ML estimates for possibly hypothetical materials (not simulated directly).

magnesium oxide (100) (Fm3̄m)/praseodymium niobate (221̄) (C2/c) heterostructure
functional: ML-r2SCAN+rVV10 with HSE06 band edges
remark: 4f levels left out
valence offset (film less substrate): 0.70 eV

hexagonal DyInO₃(101̄2) surface
functional: ML-r2SCAN+rVV10
remark: 4f levels left out
ionization potential: 5.89 eV